Values estimated by a neural network for materials that may not exist (not first-principles results):

Y6Sc2Mg(100) slab (No. 136)
functional: ML-RPBE
DFT (RPBE) adsorption energy for N*: -3.07 eV

Sc2Ti6TaN11(11-20) slab (No. 164)
functional: an ML model of the study of adsorption in HSE06 (starting from r²SCAN's structures)
adsorption energy E_ads of H at the HSE06 level: -1.01 eV

Y2CN(10-14) slab (No. 166)
functional: ML-RPBE
DFT (RPBE) adsorption energy for H*: -1.16 eV

Na2Si2O5(111) slab (No. 55)
functional: ML-r²SCAN
ΔE_H* (r2SCAN): 0.72 eV